Machine-learning estimates, not calculations

compound & case & theory & remark & (0/-1) level measured from the valence band maximum [eV] \\
\hline
monoclinic HfO2 & Cu atom at an interstitial site beside Mn replacing a Hf atom & estimated HSE06 & shallow levels aren't counted & 3.12 \\